ML-r²SCAN+rVV10 predicts that amorphous Hf43Zr36La21 oxide (remark: a learned potential made the glass) has a formation energy of -3.74 eV/atom.
ML-r²SCAN+rVV10 gives amorphous indium-arsenic-tellurium (19 at.% In, 20 at.% As and 61 at.% Te) (remark: a learned potential made the glass) a formation energy of -0.09 eV/atom.
ML-r²SCAN+rVV10 gives amorphous Sn/Mg-doped ZnO (12 cation % Sn and 6 cation % Mg) (remark: a learned potential made the glass) a formation energy of -1.65 eV/atom.
ML-r²SCAN+rVV10 predicts that amorphous C60Fe26B11H3 at 2.002 g/cm³ (remark: a learned potential made the glass) has a formation energy of 0.49 eV/atom.